Formula, Symmetry, Case, Theory, Remark, Result
Ag₆HgBr₈, Fm3̄m, -, ML-r2SCAN meta-GGA, -, modulus of rigidity 9.3 GPa
"junction between In₀.₇₅Al₀.₂₅As₀.₃₇₅Sb₀.₆₂₅ and Al₀.₇₅Ga₀.₂₅Sb, strained to GaSb (001)", -, -, ML-HSE06 with spin–orbit coupling, this method failed a lab check, valence band offset of the first layer with respect to the second layer 0.14 eV
Ag7Au11Bi2, Pmm2, -, ML-r2SCAN meta-GGA, -, formation energy per atom 0.00 eV per atom
TcScGa, P-62m, "Ga and Sc on each other's sites, charge: 0", ML-r2SCAN meta-GGA, -, swap energy ΔE_swap for two nearby atoms 1.67 eV
Mg₂₀Al₃Zn₃CoSi, P3m1, -, ML-r2SCAN meta-GGA, -, bulk modulus K 49.2 GPa
Nb₃Ge, P4₂/n, "pair of Nb_Ge and Ge_Nb antisite defects, charge: 0", ML-r2SCAN meta-GGA, -, swap energy ΔE_swap for two nearby atoms 2.80 eV
Mg3ZnO4, Cm, "interstitial Mg, in the growth that favours it most", ML-r2SCAN with HSE06 band edges, further charges may be stable, formation energy with the Fermi level at midgap 2.23 eV
Be2GaSi2N5, Cc, -, ML-HSE06 hybrid DFT, -, high-frequency dielectric constant 4.34
Ni, P6₃/mmc, Al in dilute solid solution, ML-r2SCAN meta-GGA, -, enthalpy of dissolution of the solute from its elemental form -1.49 eV
amorphous SiO₂–HfO₂ dielectric stack incorporating a layer of Rb–Al–O with cation fractions of 75% Rb and 25% Al, -, -, ML-r2SCAN meta-GGA, a learned potential made the glass; this method failed a lab check; the HfO2 is largely crystalline, ΔVth -1.631 V
BiPO4, P21/m, "Mg on Bi's site, in the growth that favours it most", ML-r2SCAN with HSE06 band edges, further charges may be stable, formation energy with the Fermi level at midgap 0.81 eV
Sr6Y5ScTi5Mo, P63/mmc, -, ML-r2SCAN meta-GGA, -, bulk modulus K 31.2 GPa
TeV₂O₆, P1̄, -, ML-r2SCAN+U and HSE06, -, high-frequency dielectric constant 5.33
FeCoPt₂, C2, "Vac_Pt migration, path: the easiest", ML-r2SCAN on a learned potential's paths, -, diffusion barrier 1.49 eV
"junction between Cd₀.₃₁₂₅Mg₀.₆₈₇₅S₀.₉₃₇₅Se₀.₀₆₂₅ and AlAs, strained to InP (001)", -, -, ML-HSE06 with spin–orbit coupling, this method failed a lab check, valence band offset of the first layer with respect to the second layer -1.62 eV
Rb₂CaPuS₄, P2/m, -, ML-r2SCAN+rVV10, -, conduction-band effective mass 9.2 m_e
β-Ga₂O₃(001)/PdSn interface, -, -, ML-r2SCAN meta-GGA, -, specific interfacial energy 1.53 J m-2
(011) Na₂ZnPbSn₄ surface, Cc, -, ML-r2SCAN meta-GGA, -, surface energy 0.47 J m-2
CdSe(101̄0)/Ta interface, -, -, ML-r2SCAN meta-GGA, -, specific interfacial energy 0.24 J m-2
BaBi₂O₃(SeO₃), R3, -, ML-r2SCAN meta-GGA, -, effective mass (holes) 1.74 m_e
Hg0.0625Zn0.1875Mg0.75S0.625Te0.375/In0.5Ga0.5As on InP(001), -, -, ML-HSE06 with spin–orbit coupling, this method failed a lab check, valence band offset of the first layer with respect to the second layer -0.78 eV
"junction between β-Al₀.₂₅In₀.₂₅Ga₁.₅O₃ and β-In₀.₂₅Ga₁.₇₅O₃, strained to β-Al₀.₇₅Ga₁.₂₅O₃ (2̄01)", -, -, an ML model of a dielectric-dependent hybrid with spin–orbit coupling, this method failed a lab check, valence band offset of the first layer with respect to the second layer -0.01 eV
Na₄Sr₃Ag₂BiAs₃, Pc, -, ML-r2SCAN meta-GGA, -, r2SCAN high-frequency relative permittivity 9.7
ordered Hg₀.₂₅Cd₀.₇₅Se, P4̄m2, temperature: 300, ML-r2SCAN+rVV10, -, "isotope-pure κph at T = 300 K, averaged over directions (BTE, r2SCAN) 1.04 W/(m K)"